Estimates, from a fitted model

ML-estimated out-of-plane lattice constant [ångströms]:
FeCu₂Ni₅B₂ (space group P4/mbm, #127) 3.93
Mn₀.₇₆Co₀.₂₄Sb₂O₄ (space group P4₂/mbc, #135) 6.7
Sr₃SnBe₂Si₂As₆O₂₀ (space group P3̄c1, #165) 9.0
Ca₂Pt (space group R3̄m, #166) 12.3
SmSb₁.₀₉Te₀.₉₁ (space group P4/nmm, #129) 9.7
CuS5O6Se (space group P42/n) 8.4
EuMg₁.₉Fe₀.₁Si₂ (space group I4/mmm, #139) 9.0
YH₃C₂O₅ (space group I4̄2d, #122) 7.8
ErI3O12 (space group P63/m) 8.1
Ce₀.₂Ho₀.₈ (space group R3̄m, #166) 15.3
Nd0.75Pr0.25RhO3 (space group R-3c) 13.6
SmMn4Zr8 (space group I4/mmm) 7.7
CdNi₂S₂(OF)₆ (space group R3̄, #148) 17.8
DyInPd (space group P-62m) 3.62
C₂₀H₂₀Se₄Ge (space group I4̄, #82) 7.2
MnPdO3 (space group R-3) 12.1
Tm₀.₉₄Yb₀.₀₆H₃O₃ (space group P6₃/m, #176) 3.65
Na₃Ca₃GaSb₄ (space group P6₃mc, #186) 7.1
GaMoAs₂O₉ (space group P4/ncc, #130) 10.6
CuCaNiTi₃O₉ (space group R3̄, #148) 14.1
Yb₂Al₁₀Rh₃ (space group P4/mbm, #127) 6.5
CeAlSi₀.₇₄Ge₀.₂₆ (space group I4₁md, #109) 16.0
HfCoBi (space group P-62c) 7.1
Tb₅As₃Br (space group P6₃/mcm, #193) 7.1